Estimates, from a fitted model

For each compound: ML-estimated bulk modulus [GPa]; ML-estimated thermal conductivity [W/(cm K)]; ML-estimated volume per atom [Å³ per atom]; ML-estimated Young's modulus [GPa]
Mg₂N, 84, 0.60, 14.32, 110
Cs3P, 13.6, 0.00492, 43.2, 14
CInSm₃, 75, 0.0221, 25.1, 120
AlB₂Ir₂, 254, 0.151, 10.94, 270
Al(ClO3)3, 22.2, 0.0278, 14.04, 38
LaMn₀.₂₉Ga₀.₇₁O₃, 164, 0.0301, 12.17, 180
P₀.₅₄Mo₀.₃₆Tl₀.₀₃Zn₀.₀₇, 148, 0.066, 16.07, 200
Ba₂CaTe₃, 34.3, 0.0238, 38.8, 49
In0.698Pd0.7136Zn0.1784Au0.41, 121, 0.323, 17.34, 90
SeTi₄Zr₂, 109, 0.0313, 18.68, 140
BaLu₂NiS₅, 67, 0.0129, 21.7, 90
LaAlS3, 81, 0.0166, 21.0, 90
PPd₂Rh₃ (P4₁32, #213), 230, 0.144, 13.74, 170
Ca₂Ge₂MgO₇, 90, 0.0235, 13.57, 65
GeTi, 135, 0.078, 16.14, 200
Fe₀.₉Ni₀.₁, 146, 0.54, 11.92, 180
dibromine pentoxide (Br₂O₅), 17.1, 0.0219, 15.94, 28
Ga₇Pd₂Pr (I4/mmm, #139), 94, 0.215, 17.86, 100
Lu₂Mo₂O₇, 182, 0.0345, 11.93, 210
BeBrCl₄Cs₃, 14.4, 0.0051, 33.9, 17
IInO₂Pb, 45.3, 0.0126, 21.4, 56
CMn₂Sn, 118, 0.125, 13.15, 140
BaH, 21.9, 0.199, 26.1, 33
Dy2Cd15Ge2, 61, 0.231, 21.6, 68